Calculated results with some random noise added

Compound	Space group	System	Method	Remark	Result
HfZrO4	Pc	Mg_Hf-W_Hf complex, an ordered alloy	approximate HSE06	some electrons of Mg_Hf–W_Hf(-5) may be the host's own; Mg_Hf–W_Hf(-5) may not be converged	ε(-3/-5) − E_V 5.13 eV
cubic BN	-	C_B-V_B complex	approximate HSE06	-	energy of the -1/-2 transition above the valence band top 3.24 eV
periclase (MgO)	-	F on O's site next to N on O's site	approximate HSE06	-	ε(+1/0) − E_V 1.56 eV
wurtzite AlN	-	Mg on Al's site next to a vacancy of N	approximate HSE06	-	(+2/+1) level measured from the valence band maximum 1.11 eV
α-quartz SiO2	P3221	Mg at a site normally held by Si immediately neighbouring one P atom in place of a host Si atom	approximate HSE06	-	0/-1 ionization level above the VBM 2.08 eV
zircon, ZrSiO4	-	nearest-neighbor pair of a vacancy on the O site and Al substituting for Si	approximate HSE06	-	+2/+1 ionization level above the VBM 0.48 eV
polar orthorhombic HfO2	-	missing hafnium atom beside a Ti_Hf substitution	approximate HSE06	Ti_Hf–v_Hf(-4) may not be converged; Ti_Hf–v_Hf(-5) may not be converged; Ti_Hf–v_Hf can rearrange into a lower defect	transition level above valence band (-4/-5) 4.44 eV
4H-SiC	P63mc	oxygen interstitial beside an oxygen atom at an interstitial site	approximate HSE06	O_i–O_i(+2) can rearrange into a lower defect	position of the +2/0 level above the VBM 0.93 eV
α-Al2O3	-	first-neighbour pair formed by a single Ga atom replacing Al and N substituting for O	approximate HSE06	-	thermodynamic charge transition level (+3/+2) from the valence band 1.41 eV
CaF2	Fm-3m	vacancy on the Ca site beside a vacant Ca site	approximate HSE06	the host may rearrange around v_Ca–v_Ca(0); the host may rearrange around v_Ca–v_Ca(-1)	0/-1 level, VBM-referenced 1.91 eV
hexagonal La2O3	-	aluminum at a lanthanum site paired with a vacancy on the lanthanum site	approximate HSE06	the host may rearrange around Al_La–v_La(0); the host may rearrange around Al_La–v_La(-1); Al_La–v_La can rearrange into a lower defect	transition level for 0/-1 relative to the VBM 1.09 eV
monoclinic ZrO2	-	N_O-Y_Zr pair	approximate HSE06	-	position of the +3/+1 level above the VBM 1.45 eV